Output of a DFT surrogate for real and hypothetical materials.

compound & symmetry & case & method & ionisation energy [eV] \\
\hline
In2Ge3Rh2S11 & R-3 & (0001) surface & ML-r2SCAN+rVV10 & 6.11 \\
Rb$_3$KCe$_2$Se$_6$(0 0 1) slab & #12 & - & ML-r2SCAN+rVV10 & 2.88 \\